Neural-network predictions for materials that may not exist (not simulated directly).

Calculations on a (11$\bar{3}$) slab of monazite-type yttrium phosphate (from the bulk band edges) with ML-r²SCAN yield an E$_{vac}$ − E$_{VBM}$ of 7.9 eV. With ML-r²SCAN+rVV10 with HSE06 band edges, we obtain for the Cu$_3$Au(111)–1L-SnO interface (remark: this method failed a lab check) a φ$_{Bn}$ of 1.5 eV. Calculations on a V$_{Ge}^{0}$ center in YHfGe (space group P4/nmm, No. 129) (Ge-rich conditions) with ML-r²SCAN yield an energy of formation of 3.8 eV. Calculations on the (130) surface of La2CoRu2 (space group Immm) with an ML model of the study of adsorption in HSE06+D4 (starting from r²SCAN+rVV10's structures) yield a ΔE$_{ads}$(CO) at the HSE06-D4 level of -2.8 eV.